Crystal	Symmetry	System	Theory	Remark	Result
ZnPd₃Si₂	P-3m1	(0001) surface plane	ML-RPBE	-	RPBE adsorption energy of H 0.14 eV
ZrSn2O4	P42/mbc	Al on Zr's site, in the growth that favours it most	ML-r2SCAN with HSE06 band edges	further charges may be stable	formation energy for EF in the middle of the band gap 0.63 eV
BaNb₈P₆N₄	P2/c	-	ML-DFT-r2SCAN	without LO-TO splitting	highest Γ-point phonon frequency 646 1/cm
Sc3Ru2La	P4/mmm	-	ML-DFT-r2SCAN	-	Drude plasma frequency 4.08 eV